Within ML-r2SCAN+rVV10, monoclinic Cl4Rb2Sr (No. 6) is found to have an effective mass (holes) of 5 m_e.
Within ML-r2SCAN+rVV10, RbCaI2Br (P4/mmm) is found to have an effective mass (holes) of 1.3 m_e.
NaAuO2 (P21/c) was studied in ML-r2SCAN, where its effective mass (holes) equals 2.9 m_e.
Within ML-r2SCAN, cubic Ca3O6Te (No. 206) is found to have an effective mass (holes) of 5 m_e.
tetragonal AgGaMg2Te4 (No. 121) was studied in ML-HSE06 with spin-orbit coupling where it matters, averaged at 300 K, over all directions, where its average hole effective mass (HSE06) equals 0.7 m_e.
hexagonal B2O3 (No. 174) was studied in ML-r2SCAN, where its effective mass (holes) equals 4 m_e.
tetragonal Ac4O12Ti3 (No. 139) was studied in ML-r2SCAN+rVV10, where its effective mass (holes) equals 2.6 m_e.
Within ML-r2SCAN, rhombohedral O24P6Sn5 (No. 146) is found to have an effective mass (holes) of 9 m_e.
Within ML-r2SCAN, Ca2TeO4 (Cmmm) is found to have an effective mass (holes) of 1.4 m_e.
monoclinic B4Ga3O12Tl (No. 13) was studied in ML-r2SCAN, where its effective mass (holes) equals 4 m_e.
Within ML-r2SCAN+rVV10, orthorhombic H4I2MgSe2 (No. 29) is found to have an effective mass (holes) of 1.6 m_e.
Within ML-r2SCAN, tetragonal P6Pt4Sr (No. 139) is found to have an effective mass (holes) of 0.4 m_e.